Properties predicted by machine learning for known or invented materials (not calculations).

Crystal	Theory	Electron barrier [eV]
Ga(010) on MgGa2O4(001) (spinel structure)	ML-r²SCAN+rVV10 with HSE06 band edges	1.7
Rh(111)/La2SiO5(100) (X1 oxyorthosilicate type) interface	ML-r²SCAN+rVV10 with HSE06 band edges	3.2
Na(110)/GaPO4(01−12) (berlinite type) interface	ML-r²SCAN+rVV10 with HSE06 band edges	1.7
CuPd(110)/KCl(110) (rock salt type) interface	ML-r²SCAN+rVV10 with HSE06 band edges	2.8
Pt3Sn(111)/La-terminated La2SiO5(010) (X1 oxyorthosilicate type) interface	ML-r²SCAN+rVV10 with HSE06 band edges	3.1
Nb(110)/MgGa2O4(001) (spinel type) interface	ML-r²SCAN+rVV10 with HSE06 band edges	0.8
Pd(111)/Li3PO4(110) (lithiophosphate type) interface	ML-r²SCAN+rVV10 with HSE06 band edges	5.2
K(110) on GeO2(101) (rutile structure)	ML-r²SCAN+rVV10 with HSE06 band edges	0.2
La(001)/ZrO2(110) (polar orthorhombic hafnia structure) interface	ML-r²SCAN+rVV10 with HSE06 band edges	1.0
Tl(0001)/CaTiO3(001) (orthorhombic perovskite type) interface	ML-r²SCAN+rVV10 with HSE06 band edges	0.3
CoAl(110)/Sc2Si2O7(111) (thortveitite type) interface	ML-r²SCAN+rVV10 with HSE06 band edges	2.1
Zn(0001)/YOF(0001) (rhombohedral oxyfluoride type) interface	ML-r²SCAN+rVV10 with HSE06 band edges	2.9
Au(111)/MgTiO3(0001) (ilmenite type) interface	ML-r²SCAN+rVV10 with HSE06 band edges	3.3
Sr(001) on SnO(001) (litharge structure)	ML-r²SCAN+rVV10 with HSE06 band edges	-0.6
Al3Sc(111)/ZrO2(110) (polar orthorhombic hafnia structure) interface	ML-r²SCAN+rVV10 with HSE06 band edges	1.4
Fe(110) on YOF(0001) (rhombohedral oxyfluoride structure)	ML-r²SCAN+rVV10 with HSE06 band edges	2.7
Re(0001)/CaMoO4(001) (scheelite type) interface	ML-r²SCAN+rVV10 with HSE06 band edges	0.8
Tl(0001)/SrF2(111) (fluorite type) interface	ML-r²SCAN+rVV10 with HSE06 band edges	3.0
Cu3Au(111)/YF3(001) (β-YF3 type) interface	ML-r²SCAN+rVV10 with HSE06 band edges	4.6
Cr(110)/SrO-terminated SrTiO3(001) (cubic perovskite type) interface	ML-r²SCAN+rVV10 with HSE06 band edges	0.3
TiN(001)/AlF3(01−12) (rhombohedral trifluoride type) interface	ML-r²SCAN+rVV10 with HSE06 band edges	1.5
Os(0001)/CaZrO3(001) (orthorhombic perovskite type) interface	ML-r²SCAN+rVV10 with HSE06 band edges	2.1
Fe(110)/Sr-terminated SrZrO3(101) (orthorhombic perovskite type) interface	ML-r²SCAN+rVV10 with HSE06 band edges	1.3
Bi(0001)/MgO(001) (rock salt type) interface	ML-r²SCAN+rVV10 with HSE06 band edges	4.2